Note: every value here is a machine-learned estimate of the named method's result; none was calculated or measured. Some random noise has been added.

When the dopant-decorated vacancy CV in germanium with a single Nb interstitial attached is treated with ML-predicted HSE06, the interstitial detachment energy (cost of moving the added interstitial far from the cluster, all species neutral) is about 4.2 eV.
For the neutral-interstitial binding energy of Ge containing the Mn_i defect attached to a vacancy whose nearest neighbours include two N, ML-predicted HSE06 yields 3.1 eV.
Modelling the first-neighbour pair formed by one Sc atom in an interstitial position and Ta occupying one Si site in SiGe, ordered as zinc blende (the real alloy is random) with ML-predicted HSE06, one finds that the neutral-pair binding energy is about 1.9 eV.
Question: For Na occupying one Si site next to the Be_Ge substitutional defect in SiGe, ordered as zinc blende (the real alloy is random), what is the defect-pair binding energy (all species neutral, positive for attraction) in ML-predicted HSE06? Answer: about 1.48 eV.
Going by ML-predicted HSE06, the defect-defect binding energy for silicon with substitutional Y sitting right next to substitutional Cr (remark: all defects neutral) should be 2.4 eV.
Within ML-predicted HSE06, the binding energy of the added interstitial for Ge containing an extra N atom between lattice sites attached to the vacancy-dopant cluster Se3V (remark: all defects neutral) comes to about 1.4 eV.
With exchange and correlation described by ML-predicted HSE06, the cluster binding energy (isolated neutral vacancy and dopants minus the neutral cluster) for a vacancy with one Mg and one P on neighbouring lattice sites in germanium is about 3.4 eV.
For a system consisting of Ag at a site normally held by Ge in the first coordination shell of Ba at a site normally held by Si in SiGe (remark: all defects neutral), the ML-predicted HSE06 pairwise binding energy is 2.3 eV.
Checked the ML-predicted HSE06 defect-defect binding energy for the W_i defect as a nearest neighbour of a substitutional Se atom in Ge (Fd-3m) (remark: all defects neutral) and got 1.3 eV.
This section concerns an interstitial Li atom immediately neighbouring one Ni atom in place of a host Ge atom in Ge (remark: all defects neutral), whose pairwise binding energy in ML-predicted HSE06 is 1.3 eV.
The ML-predicted HSE06 value of the complex binding energy (sum of the two neutral formation energies minus that of the neutral pair) for one Pd atom in place of a host Ge atom and one Co atom in an interstitial position side by side in SiGe is about 1.4 eV.
The ML-predicted HSE06 prediction for the neutral-interstitial binding energy of a vacancy with four In on neighbouring lattice sites in germanium after capturing an extra Au atom between lattice sites is about 2.2 eV.
The ML-predicted HSE06 defect-pair binding energy (all species neutral, positive for attraction) for the 1NN complex of an interstitial Pd atom with one O atom in place of a host Ge atom in germanium is about 1.6 eV.
With exchange and correlation described by ML-predicted HSE06, the binding energy (separated minus paired, all defects neutral) for a substitutional In atom with the Nb interstitial as its nearest neighbour in silicon is 1.4 eV.
System: a dopant-vacancy complex of composition Al3V in Ge (Fd-3m) after capturing the Au interstitial; functional: ML-predicted HSE06; sequential binding energy (energy with which the preformed neutral cluster holds one further neutral interstitial): about 4.7 eV.
